- ZrCd3As5P [Cc]: ML-r2SCAN (remark: without LO-TO splitting) highest Γ-point phonon frequency 380 cm-1
- NdBaNaSi₃O₉ [Cc]: ML-r2SCAN (remark: without LO-TO splitting) highest Γ-point phonon frequency 1084 cm-1
- Ti₂SeO₇Pt [P2₁]: ML-r2SCAN (remark: without LO-TO splitting) highest Γ-point phonon frequency 885 cm-1
- CuNbSc₂Y₂O₁₂ [P3̄1c]: ML-r2SCAN (remark: without LO-TO splitting) highest Γ-point phonon frequency 763 cm-1
- V5Pt2S2 [P2/c]: ML-r2SCAN (remark: without LO-TO splitting) highest Γ-point phonon frequency 374 cm-1
- Ba₇IrGa₆O₁₈ [R3̄]: ML-r2SCAN (remark: without LO-TO splitting) highest Γ-point phonon frequency 772 cm-1
- ordered AlAs₀.₅P₀.₅ [R3m]: ML-r2SCAN (remark: without LO-TO splitting) highest Γ-point phonon frequency 434 cm-1
- Al₂GeO₄F₂ [Pnma]: ML-r2SCAN (remark: without LO-TO splitting) highest Γ-point phonon frequency 890 cm-1
- LiInS2 [Pna21]: ML-r2SCAN (remark: without LO-TO splitting) highest Γ-point phonon frequency 390 cm-1
- Pd₃Mo [Pmmn]: ML-r2SCAN (remark: without LO-TO splitting) highest Γ-point phonon frequency 207 cm-1
- C₇H₈ClN₃O₄ [Cc]: ML-r²SCAN+rVV10 (remark: without LO-TO splitting) highest Γ-point phonon frequency 3352 cm-1
- In₅AgO₈ [F4̄3m]: ML-r2SCAN (remark: without LO-TO splitting) highest Γ-point phonon frequency 613 cm-1